Machine-learning estimates, not calculations

crystal & method & remark & result \\
\hline
Li$_2$Te (111) (Fm$\bar{3}$m) covered by NbSe$_2$ (0001) (P6$_3$/mmc) & ML-r2SCAN+rVV10 & this method failed a lab check: work of separation & work of separation (WoS) 0.44 J m-2 \\
TiC (110)/Ca (111) interface & ML-r2SCAN+rVV10 & this method has passed no lab check, and failed one on pairs that react & interfacial cleavage energy 2.96 J m-2 \\
Fm-3m BaS(100) on Pmn21 Cu2MgSiS4(010) & ML-r2SCAN+rVV10 & - & work of separation (WoS) 0.48 J m-2 \\
Ni$_2$In$_3$ (10$\bar{1}$0) (P$\bar{3}$m1) covered by RuO$_2$ (100) (P4$_2$/mnm) & ML-r2SCAN+rVV10 & - & work of separation (WoS) 1.85 J m-2 \\
Nb$_3$Ge (100) (Pm$\bar{3}$n) covered by Ni$_3$C (11$\bar{2}$3) (R$\bar{3}$c) & ML-r2SCAN+rVV10 & - & work of separation (WoS) 4.46 J m-2 \\
Pnma Cr3C2(101) on Cmcm BaPdS2(110) & ML-r2SCAN+rVV10 & this method failed a lab check: work of separation & work of separation (WoS) 1.79 J m-2 \\
Ir$_2$P (100) (Fm$\bar{3}$m) covered by LaRu$_2$ (110) (Fd$\bar{3}$m) & ML-r2SCAN+rVV10 & - & work of separation (WoS) 4.44 J m-2 \\
Pt (111) (Fm$\bar{3}$m) covered by TaO$_2$ (101) (P4$_2$/mnm) & ML-r2SCAN+rVV10 & - & work of separation (WoS) 4.15 J m-2 \\
In$_4$Te$_3$ (010) (Pnnm) covered by BN (110) (F$\bar{4}$3m) & ML-r2SCAN+rVV10 & - & work of separation (WoS) 0.29 J m-2 \\
BaNb$_4$O$_6$ (001) (P4/mmm) covered by V$_3$B$_4$ (110) (Immm) & ML-r2SCAN+rVV10 & - & work of separation (WoS) 2.77 J m-2 \\
Fm-3m Ni(100) on Fm-3m ZrO2(110) & ML-r2SCAN+rVV10 & this method failed a lab check: work of separation & work of separation (WoS) 1.94 J m-2 \\
SrF$_2$ (111) (Fm$\bar{3}$m) covered by NbAu$_2$ (10$\bar{1}$1) (P6/mmm) & ML-r2SCAN+rVV10 & this method failed a lab check: work of separation & work of separation (WoS) 0.74 J m-2 \\
Co$_2$MnGa (100) (Fm$\bar{3}$m) covered by ScSi (001) (Cmcm) & ML-r2SCAN+rVV10 & - & work of separation (WoS) 3.7 J m-2 \\
NbGe$_2$ (10$\bar{1}$1) (P6$_2$22) covered by Nb$_4$N$_5$ (100) (I4/m) & ML-r2SCAN+rVV10 & - & work of separation (WoS) 2 J m-2 \\
P4/mmm PdHg(101) on P-3m1 Nd2O3(01-11) & ML-r2SCAN+rVV10 & this method failed a lab check: work of separation & work of separation (WoS) 0.92 J m-2 \\
CrSb (0001) (P6$_3$/mmc) covered by TiSi (001) (Pnma) & ML-r2SCAN+rVV10 & - & work of separation (WoS) 2.55 J m-2 \\
SrY$_2$O$_4$ (001) (Pnma) covered by SrTl (110) (Pm$\bar{3}$m) & ML-r2SCAN+rVV10 & this method failed a lab check: work of separation & work of separation (WoS) 1 J m-2 \\
ErMg (110) (Pm$\bar{3}$m) covered by Co$_2$MnAl (100) (Fm$\bar{3}$m) & ML-r2SCAN+rVV10 & - & work of separation (WoS) 3.35 J m-2 \\
HfO$_2$ (111) (Fm$\bar{3}$m) covered by Cu$_2$ZnGeSe$_4$ (101) (I$\bar{4}$2m) & ML-r2SCAN+rVV10 & - & work of separation (WoS) 0.69 J m-2 \\
YZn (100) (Pm$\bar{3}$m) covered by Mo$_5$Ge$_3$ (100) (I4/mcm) & ML-r2SCAN+rVV10 & - & work of separation (WoS) 2.86 J m-2 \\
CuGaS$_2$ (101) (I$\bar{4}$2d) covered by Nb$_3$B$_4$ (001) (Immm) & ML-r2SCAN+rVV10 & this method failed a lab check: work of separation & work of separation (WoS) 2.38 J m-2 \\
Cr$_3$C (011) (Pnma) covered by MgPd (110) (Pm$\bar{3}$m) & ML-r2SCAN+rVV10 & - & work of separation (WoS) 3.54 J m-2 \\
CrB (010) (Cmcm) covered by YPd$_3$ (111) (Pm$\bar{3}$m) & ML-r2SCAN+rVV10 & - & work of separation (WoS) 3.2 J m-2 \\
MgF$_2$ (101) (P4$_2$/mnm) covered by Zn (0001) (P6$_3$/mmc) & ML-r2SCAN+rVV10 & this method failed a lab check: work of separation & work of separation (WoS) 0.33 J m-2 \\
Pd$_2$B (101) (Pnnm) covered by Ag (111) (Fm$\bar{3}$m) & ML-r2SCAN+rVV10 & - & work of separation (WoS) 2.39 J m-2 \\
P63mc AlN(11-20) on Cmcm CsCuO(100) & ML-r2SCAN+rVV10 & - & work of separation (WoS) 1.36 J m-2 \\
Pm-3m MgAg(111) on P-4m2 Si3Ge(110) [diamond structure (100)] & ML-r2SCAN+rVV10 & this method failed a lab check: work of separation & work of separation (WoS) 1.99 J m-2 \\
ThSiO$_4$ (100) (I4$_1$/amd) covered by MoTe$_2$ (0001) (P6$_3$/mmc) & ML-r2SCAN+rVV10 & - & work of separation (WoS) 0.38 J m-2 \\
TiB$_2$ (0001) (P6/mmm) covered by Rh (100) (Fm$\bar{3}$m) & ML-r2SCAN+rVV10 & - & work of separation (WoS) 7.07 J m-2 \\
WSi$_2$ (110) (I4/mmm) covered by TaC (100) (Fm$\bar{3}$m) & ML-r2SCAN+rVV10 & - & work of separation (WoS) 2.7 J m-2 \\
PbF$_2$ (111) (Fm$\bar{3}$m) covered by YSi$_2$ (11$\bar{2}$0) (P6/mmm) & ML-r2SCAN+rVV10 & this method failed a lab check: work of separation & work of separation (WoS) 1 J m-2 \\
W$_2$B (001) (I4/mcm) covered by CuTe (001) (Pmmn) & ML-r2SCAN+rVV10 & - & work of separation (WoS) 2.3 J m-2 \\